# Predictions of a model fitted to DFT for possibly hypothetical materials (not first-principles results)

Formula, Symmetry, Functional, Remark, Highest Γ-point phonon frequency [cm-1]
cubic Li2Te, Fm-3m, ML-r2SCAN+rVV10, without LO-TO splitting, 313
triclinic AgAlBa6Bi5Li, P-1, ML-r2SCAN+rVV10, without LO-TO splitting, 333
orthorhombic AlCr2LiO8V2, Imm2, ML-r2SCAN+U, without LO-TO splitting, 743
tetragonal CaHfMg3S12Ti3, I-4, ML-HSE06+D3, without LO-TO splitting, 420
monoclinic CoGe2Sm2, C2/m, ML-r2SCAN meta-GGA, without LO-TO splitting, 235
Bi25O38, P1, ML-PBE0, without LO-TO splitting, 694
trigonal BaHf6KN9, P312, ML-r2SCAN meta-GGA, without LO-TO splitting, 729
monoclinic B4Ca2O12TiZr, Cc, ML-r2SCAN meta-GGA, without LO-TO splitting, 1350
Be3SrO4, Pm-3m, ML-r2SCANh, without LO-TO splitting, 884
Ba3YbY8F32, P1, ML-PBE0, without LO-TO splitting, 498
cubic CdF3Tl, Pm-3m, ML-r2SCAN meta-GGA, without LO-TO splitting, 369
NiFe2O4, P4122, ML-r2SCAN+U, without LO-TO splitting, 681
Sr2BiIrTe6, R-3, ML-PBEsol+U, without LO-TO splitting, 172
La3BeAlO7, P63, ML-r2SCAN+U, without LO-TO splitting, 854
cubic InLa3Mg8N4, Pm-3m, ML-r2SCAN meta-GGA, without LO-TO splitting, 466
orthorhombic GaNiSc, Pnma, ML-r2SCAN meta-GGA, without LO-TO splitting, 267